Calculated results with some random noise added

compound; system; method; remark; result
4H-SiC; one P atom in place of a host C atom next to As at a site normally held by Si; approximate HSE06; "As_Si–P_C(+2) can rearrange into a lower defect; As_Si–P_C(0) can rearrange into a lower defect"; +2/0 thermodynamic level below the CBM 0.5 eV
hexagonal GaN; calcium atom occupying a gallium site paired with a vacancy on the nitrogen site; approximate HSE06; -; +2/+1 thermodynamic level (from VBM) 0.93 eV